- monolayer MoSSe (Se side down) on ZrSiS: ML-r2SCAN+rVV10 unrelaxed work of separation 0.30 J/m²
- cobalt disilicide (111)/ML zirconium diselenide contact: ML-r2SCAN+rVV10 unrelaxed work of separation 0.69 J/m²
- monolayer PtTe2 on Rh(100): ML-r2SCAN+rVV10 unrelaxed work of separation 2.18 J/m²
- titanium nitride (110)/ML gallium(II) sulfide contact: ML-r2SCAN+rVV10 unrelaxed work of separation 1.87 J/m²
- monolayer GaS on Rh(100): ML-r2SCAN+rVV10 unrelaxed work of separation 1.46 J/m²
- molybdenum(111)/ML palladium diselenide contact: ML-r2SCAN+rVV10 unrelaxed work of separation 5.21 J/m²
- iron(100)/ML tungsten disulfide contact: ML-r2SCAN+rVV10 unrelaxed work of separation 1.12 J/m²
- nickel ditelluride/ML molybdenum disulfide contact: ML-r2SCAN+rVV10 unrelaxed work of separation 0.30 J/m²
- gold(110)/ML bismuth oxychloride contact: ML-r2SCAN+rVV10 unrelaxed work of separation 0.44 J/m²
- monolayer SnS2 on TaS2: ML-r2SCAN+rVV10 unrelaxed work of separation 0.24 J/m²
- palladium(111)/ML α-In2Se3 (tetrahedral indium down) contact: ML-r2SCAN+rVV10 unrelaxed work of separation 1.19 J/m²
- cadmium(0001)/ML zirconium trisulfide contact: ML-r2SCAN+rVV10 unrelaxed work of separation 0.46 J/m²
- osmium(10-10)/ML platinum diselenide contact: ML-r2SCAN+rVV10 unrelaxed work of separation 2.44 J/m²
- aluminum(110)/ML tin monoxide contact: ML-r2SCAN+rVV10 unrelaxed work of separation 0.63 J/m²
- tungsten(111)/ML tin monosulfide contact: ML-r2SCAN+rVV10 unrelaxed work of separation 4.13 J/m²
- titanium(0001)/ML h-BN contact: ML-r2SCAN+rVV10 unrelaxed work of separation 1.80 J/m²
- ruthenium(0001)/ML WSSe (Se side down) contact: ML-r2SCAN+rVV10 unrelaxed work of separation 1.27 J/m²
- rhenium(0001)/ML α-In2Se3 (tetrahedral indium down) contact: ML-r2SCAN+rVV10 unrelaxed work of separation 3.04 J/m²
- silver(110)/ML MoSi2N4 contact: ML-r2SCAN+rVV10 unrelaxed work of separation 0.43 J/m²
- monolayer h-BN on Fe(110): ML-r2SCAN+rVV10 unrelaxed work of separation 1.15 J/m²
- palladium(100)/ML tin selenide contact: ML-r2SCAN+rVV10 unrelaxed work of separation 2.52 J/m²
- thallium(10-10)/ML phosphorene contact: ML-r2SCAN+rVV10 unrelaxed work of separation 0.48 J/m²
- tantalum disulfide/ML molybdenum diselenide contact: ML-r2SCAN+rVV10 unrelaxed work of separation 0.35 J/m²
- purple plague (111)/ML germanium monosulfide contact: ML-r2SCAN+rVV10 unrelaxed work of separation 1.24 J/m²